Predictions of a model fitted to DFT for known or invented materials (not first-principles results).

With ML-DFT (r2SCAN), we obtain for Li$_{6}$Tl$_{3}$P$_{3}$Se$_{4}$S$_{8}$ [#121] an ion-clamped dielectric constant (r²SCAN) of 5.5. Calculations on Mg3SrAg8Si4S16 [F222] with ML-DFT (r2SCAN) yield an ion-clamped dielectric constant (r²SCAN) of 5.5. Calculations on Cs$_{4}$SrGe$_{3}$Se$_{9}$ [#69] with ML-r2SCAN and r2SCAN+rVV10 yield a high-frequency dielectric constant of 4.4. With ML-DFT (r2SCAN), we obtain for K2CuNbS4 [Fddd] a high-frequency dielectric constant of 4.3. Calculations on MgB2C2 [P-31m] with ML-DFT (r2SCAN) yield a high-frequency dielectric constant of 8. With ML-DFT (r2SCAN), we obtain for zinc orthostannate (Zn$_{2}$SnO$_{4}$) [#74] a high-frequency dielectric constant of 4.1. With ML-hybrid DFT (HSE06), we obtain for Ag$_{3}$AuCl$_{12}$ [#2] a high-frequency dielectric constant of 4.5. With ML-r2SCAN and HSE06, we obtain for Ba$_{2}$LuCuO$_{4}$ [#123] a high-frequency dielectric constant of 4.0. Calculations on strontium yttrium oxide (SrY$_{2}$O$_{4}$) [#182] with ML-hybrid DFT (HSE06) yield a high-frequency dielectric constant of 3.6. Calculations on ZnCrRuO4 [C2/m] with ML-r2SCAN+U and HSE06 yield a high-frequency dielectric constant of 5.6. Calculations on Ca$_{2}$SrO$_{3}$ [#71] with ML-DFT (r2SCAN) yield a high-frequency dielectric constant of 3.5. Calculations on Cs$_{12}$Gd$_{3}$Am$_{3}$In$_{5}$O$_{27}$ [#15] with ML-hybrid DFT (HSE06) yield a high-frequency dielectric constant of 3.9. With ML-DFT (r2SCAN), we obtain for Si$_{9}$O$_{17}$Te [#4] a high-frequency dielectric constant of 2.5. Calculations on sulfur trioxide (SO$_{3}$) [#12] with ML-r2SCAN and r2SCAN+rVV10 yield a high-frequency dielectric constant of 2.3. Calculations on SrCoF$_{4}$ [#65] with ML-hybrid DFT (HSE06) yield a high-frequency dielectric constant of 2.1. With ML-hybrid DFT (HSE06), we obtain for Mg$_{4}$Ta$_{2}$PtO$_{10}$ [#10] a high-frequency dielectric constant of 4.0. With ML-hybrid DFT (HSE06), we obtain for lithium dihydrogen phosphite (LiH$_{2}$PO$_{3}$) [#33] a high-frequency dielectric constant of 2.2. Calculations on Sr$_{6}$CaSn(BO$_{3}$)$_{6}$ [#148] with ML-HSE06, on the structure from r2SCANh yield an electronic contribution to the relative permittivity at the HSE06 level of 2.9. With ML-DFT (r2SCAN), we obtain for Zn$_{5}$GeTe$_{4}$SeS [#2] an ion-clamped dielectric constant (r²SCAN) of 9. Calculations on Mg$_{2}$InGeSiN$_{5}$ [#21] with ML-DFT (r2SCAN) yield an ion-clamped dielectric constant (r²SCAN) of 4.9. Calculations on Rb$_{3}$GaAs$_{2}$ [#15] with ML-r2SCAN and r2SCAN+rVV10 yield a high-frequency dielectric constant of 5.9. With ML-DFT (r2SCAN), we obtain for LiAlWSiN4 [R3m] an ion-clamped dielectric constant (r²SCAN) of 7.1. Calculations on Cu$_{3}$InGaO$_{6}$ [#11] with ML-hybrid DFT (HSE06) yield a high-frequency dielectric constant of 4.5. With ML-DFT (r2SCAN), we obtain for CaZn3Au6O13 [P-1] a high-frequency dielectric constant of 5.9.